Surrogate-model predictions

* alpha-quartz SiO2 in P3221, Nb on Si's site next to Se on O's site: ML-estimated HSE06 binding energy (positive if they attract) (Fermi level at the valence band's top) -0.21 eV
* diamond cubic silicon, defect pair of Zn at a substitutional site and Pd at a substitutional site: ML-estimated HSE06 binding energy (positive if they attract) (Pd_Si(+1) + Zn_Si(-1) → Pd_Si–Zn_Si(0)) 1.93 eV
* zincite (zinc oxide), defect pair of an interstitial C atom and Si incorporated on the Zn sublattice: ML-predicted HSE06 binding energy (positive if they attract) (Si_Zn(+2) + C_i(+2) → Si_Zn–C_i(+4)) -1.8 eV
* IGZO in P2/m, defect pair of an interstitial vanadium atom and Nb incorporated on the Zn sublattice, long-range-ordered alloy: surrogate HSE06 binding energy (positive if they attract) (Fermi level at the conduction band's bottom) 0.74 eV
* monoclinic zirconia, defect pair of Sn incorporated on the Zr sublattice and Sn incorporated on the Zr sublattice: estimated HSE06 binding energy (positive if they attract) (Sn_Zr(-2) + Sn_Zr(-2) → Sn_Zr–Sn_Zr(-4)) -0.48 eV
* baddeleyite-type hafnium oxide, defect pair of P incorporated on the Hf sublattice and C incorporated on the Hf sublattice: estimated HSE06 binding energy (positive if they attract) (C_Hf(-4) + P_Hf(-1) → C_Hf–P_Hf(-5)) 1.05 eV
* 2H-molybdenum disulfide in P6_3/mmc, defect pair of an interstitial F atom and P incorporated on the Mo sublattice: ML-predicted HSE06 binding energy (positive if they attract) (between neutral defects) 0.2 eV
* HfZrO4 in Pc, Be on Zr's site next to Lu on Zr's site, an ordered alloy: ML-HSE06 binding energy (positive if they attract) (Fermi level at the conduction band's bottom) -0.1 eV